Predictions of a model fitted to DFT:

ML-DFT (r2SCAN) run on Al (I4/mmm), dilute Ca solute finished: dissolution energy from the elemental solute = 0.10 eV
ML-DFT (r2SCAN) run on zirconium (Zr) (P6/mmm), dilute Ru impurity finished: dissolution energy from the elemental solute = 0.29 eV